Machine-learning estimates, not calculations

TiAl(101)/α-silicon nitride-type Si3N4(10−10) interface by estimated r2SCAN+rVV10 (remark: this method failed its lab check) => ideal work of separation (W_sep) 2.98 J m⁻²
P21/m Pt6Si5(001) on Im-3m W(110) by estimated r2SCAN+rVV10 => separation work 4.65 J m⁻²
hexagonal Cr2AlC(10-10) deposited on monoclinic Ni3Sn4(001) by estimated r2SCAN+rVV10 => separation work 1.78 J m⁻²
tetragonal V5Si3(110) deposited on trigonal GaPO4(10-12) by estimated r2SCAN+rVV10 (remark: this method failed a lab check: work of separation) => separation work 2.71 J m⁻²
orthorhombic Co2Si(001) deposited on cubic Mo(100) by estimated r2SCAN+rVV10 => separation work 4.79 J m⁻²
rhombohedral Pd20Te7(11-20) deposited on rhombohedral RbLuSe2(10-14) by estimated r2SCAN+rVV10 (remark: this method failed a lab check: work of separation) => separation work 0.87 J m⁻²
orthorhombic YSi(001) deposited on tetragonal Mo2N(001) by estimated r2SCAN+rVV10 => separation work 2.46 J m⁻²
cubic ZrW2(110) deposited on tetragonal NiSi3P4(102) by estimated r2SCAN+rVV10 (remark: this method failed a lab check: work of separation) => separation work 4.11 J m⁻²
monoclinic HfS3(001) deposited on cubic InP(110) by estimated r2SCAN+rVV10 => separation work 0.24 J m⁻²
Ir(111)/Li3PO4(010) interface by estimated r2SCAN+rVV10 (remark: this method failed a lab check: a work of adhesion's change between two substrates) => ideal work of separation (W_sep) 0.77 J m⁻²
P-3m1 HfTe2(0001) on Fd-3m Fe3O4(110) by estimated r2SCAN+rVV10 => separation work 0.63 J m⁻²
tetragonal HfO2(001) deposited on trigonal Er2O2Se(01-11) by estimated r2SCAN+rVV10 => separation work 1.06 J m⁻²
Tl(0001)/Ti-terminated Ti3SiC2(0001) interface by estimated r2SCAN+rVV10 (remark: this method has passed no lab check, and failed one on pairs that react) => ideal work of separation (W_sep) 2.36 J m⁻²
tetragonal Pt2Si(112) deposited on cubic HfRu(110) by estimated r2SCAN+rVV10 => separation work 4.26 J m⁻²
monoclinic Hf2Te(100) deposited on cubic V(110) by estimated r2SCAN+rVV10 => separation work 2.81 J m⁻²
Fm-3m Pt(100) on P-62m Pt2Ge(10-10) by estimated r2SCAN+rVV10 => separation work 3.76 J m⁻²
cubic Li(110) deposited on orthorhombic ScAlN2(010) [wurtzite (10-10)] by estimated r2SCAN+rVV10 (remark: this method failed a lab check: work of separation) => separation work 1.53 J m⁻²
cubic YPd3(111) deposited on TaN(10-10) [P-6m2] by estimated r2SCAN+rVV10 => separation work 2.17 J m⁻²
monoclinic InNbO4(010) deposited on rhombohedral RbTmO2(10-14) by estimated r2SCAN+rVV10 => separation work 1 J m⁻²
cubic SrTe(100) deposited on cubic CaF2(111) by estimated r2SCAN+rVV10 => separation work 0.4 J m⁻²
tetragonal BiOF(001) deposited on orthorhombic Bi2O2S(021) by estimated r2SCAN+rVV10 => separation work 0.38 J m⁻²
cubic YPt2(100) deposited on monoclinic NbTe2(20-1) by estimated r2SCAN+rVV10 => separation work 1.58 J m⁻²
Fm-3m Cu(111) on Im-3m Ir3Ge7(110) by estimated r2SCAN+rVV10 => separation work 2.53 J m⁻²
orthorhombic InS(100) deposited on tetragonal AgAlTe2(101) by estimated r2SCAN+rVV10 => separation work 0.22 J m⁻²
cubic ThRh3(110) deposited on cubic Co2MnGa(110) by estimated r2SCAN+rVV10 => separation work 4.5 J m⁻²
Ga(010)/Mo-terminated SrMoO3(001) interface by estimated r2SCAN+rVV10 (remark: this method has passed no lab check, and failed one on pairs that react) => ideal work of separation (W_sep) 1.5 J m⁻²
R-3m PdCoO2(01-12) on P-3m1 MgAl2C2(0001) by estimated r2SCAN+rVV10 (remark: this method failed a lab check: work of separation) => separation work 1.97 J m⁻²
hexagonal NbSe2(0001) deposited on hexagonal MoP(10-11) by estimated r2SCAN+rVV10 => separation work 1.72 J m⁻²
Ca(111)/ZrSiO4(101) interface by estimated r2SCAN+rVV10 (remark: this method failed a lab check: a work of adhesion's change between two substrates) => ideal work of separation (W_sep) 1.66 J m⁻²
I4/mmm SrGa4(103) on Pnma PtSi(011) by estimated r2SCAN+rVV10 => separation work 1.94 J m⁻²
orthorhombic YGe3(001) deposited on orthorhombic Nb2C(011) by estimated r2SCAN+rVV10 => separation work 2.66 J m⁻²
rhombohedral PtCoO2(01-12) deposited on cubic NbRh3(110) by estimated r2SCAN+rVV10 => separation work 3.12 J m⁻²